Machine-learning estimates, not calculations

ML-r2SCAN+rVV10 gives the ZrTe(10-11) [P-6m2]/CaH2(100) [Pnma] interface (remark: this method failed a lab check: work of separation) a work of separation of 1.7 J/m². ML-r2SCAN+rVV10 predicts that the Ta5B6(010) [Cmmm]/BaAg5(11-21) [P6/mmm] interface has a work of separation of 2.9 J/m². ML-r2SCAN+rVV10 gives Sb(0001) on VC(110) (rock salt structure) (remark: this method has passed no lab check, and failed one on pairs that react) a work of separation of 1.5 J/m². ML-r2SCAN+rVV10 gives the Ti2O3(0001) [R-3c]/CdTe(110) [F-43m] interface (remark: this method failed a lab check: work of separation) a work of separation of 0.5 J/m². ML-r2SCAN+rVV10 gives I4/mmm Pt2Si(100) on C2/c Cu6Sn5(001) a work of separation of 2.4 J/m². ML-r2SCAN+rVV10 predicts that the AgInS2(101) [I-42d]/LiAlSi(110) [F-43m] interface has a work of separation of 1.2 J/m². ML-r2SCAN+rVV10 predicts that the LaZn5(10-10) [P6/mmm]/CaGe2O5(100) [P-1] interface (remark: this method failed a lab check: work of separation) has a work of separation of 1.2 J/m². ML-r2SCAN+rVV10 gives P63/mmc PtSb(10-11) on P-6m2 InSe(0001) (remark: this method failed a lab check: work of separation) a work of separation of 0.5 J/m². ML-r2SCAN+rVV10 gives the MoSi2(001) [I4/mmm]/SrF2(110) [Fm-3m] interface (remark: this method failed a lab check: work of separation) a work of separation of 0.6 J/m². ML-r2SCAN+rVV10 predicts that the Ti3Se4(10-10) [P6_3/m]/Mn5Ge3(10-10) [P6_3/mcm] interface has a work of separation of 1.4 J/m². ML-r2SCAN+rVV10 predicts that the TcP3(100) [Pnma]/AlN(10-10) [P6_3mc] interface has a work of separation of 2.3 J/m². ML-r2SCAN+rVV10 predicts that the FeAl3Si2(100) [Pbcn]/GaO2H(100) [Pnma] interface (remark: this method failed a lab check: work of separation) has a work of separation of 1.2 J/m². ML-r2SCAN+rVV10 predicts that the LaRh2(100) [Fd-3m]/ScAs(100) [Fm-3m] interface has a work of separation of 2.4 J/m². ML-r2SCAN+rVV10 predicts that the Ti5Si4(101) [P4_12_12]/RbCl(110) [Fm-3m] interface (remark: this method failed a lab check: work of separation) has a work of separation of 0.5 J/m². ML-r2SCAN+rVV10 gives the Rb2Te(111) [Fm-3m]/AgAlS2(103) [I-42d] interface a work of separation of 0.5 J/m². ML-r2SCAN+rVV10 predicts that the Cu(111) [Fm-3m]/YPt3(111) [Pm-3m] interface has a work of separation of 3.2 J/m². ML-r2SCAN+rVV10 gives the Na2PtO2(011) [Immm]/MgPdF6(01-12) [R-3] interface a work of separation of 1.6 J/m². ML-r2SCAN+rVV10 gives Fm-3m Ir(111) on R-3m RbDyO2(0001) (remark: this method failed a lab check: work of separation) a work of separation of 0.5 J/m². ML-r2SCAN+rVV10 gives the Li(111) [Im-3m]/LaNi2(111) [Fd-3m] interface a work of separation of 1.7 J/m². ML-r2SCAN+rVV10 predicts that the TiAl(110) [P4/mmm]/Ba2SnO4(001) [I4/mmm] interface (remark: this method failed a lab check: work of separation) has a work of separation of 1.6 J/m². ML-r2SCAN+rVV10 predicts that the Nb(100) [Im-3m]/Tb(10-11) [P6_3/mmc] interface has a work of separation of 2.9 J/m². ML-r2SCAN+rVV10 gives the NiAs(10-10) [P6_3/mmc]/NiGe(001) [Pnma] interface a work of separation of 1.9 J/m². ML-r2SCAN+rVV10 predicts that the Pb(100) [Fm-3m]/TiAl3(001) [I4/mmm] interface has a work of separation of 1.8 J/m². ML-r2SCAN+rVV10 predicts that the Zr2Ni(110) [I4/mcm]/Ni3B(010) [Pnma] interface has a work of separation of 5.4 J/m². ML-r2SCAN+rVV10 predicts that the BaZrO3(100) [Pm-3m]/CaS(100) [Fm-3m] interface has a work of separation of 1.5 J/m². ML-r2SCAN+rVV10 gives the Sr3Sn2O7(100) [Cmcm]/MgAl2O4(100) [Fd-3m] interface a work of separation of 1.8 J/m². ML-r2SCAN+rVV10 gives the YPt3(111) [Pm-3m]/LaFeO3(110) [Pnma] interface (remark: this method failed a lab check: work of separation) a work of separation of 1.8 J/m². ML-r2SCAN+rVV10 predicts that the MoSe2(0001) [P6_3/mmc]/CuAlO2(01-12) [R-3m] interface has a work of separation of 0.5 J/m². ML-r2SCAN+rVV10 gives the Ir2P(100) [Fm-3m]/AgCu2PS4(010) [Pmn2_1] interface (remark: this method failed a lab check: work of separation) a work of separation of 2 J/m². ML-r2SCAN+rVV10 gives the Cr3C2(100) [Pnma]/Ag2F(10-10) [P-3m1] interface a work of separation of 2.8 J/m². ML-r2SCAN+rVV10 predicts that the NbAs(101) [I4_1md]/Cu(100) [Fm-3m] interface has a work of separation of 2.7 J/m². ML-r2SCAN+rVV10 gives the La(0001) [P6_3/mmc]/RbHoSe2(10-11) [R-3m] interface (remark: this method failed a lab check: work of separation) a work of separation of 1.1 J/m².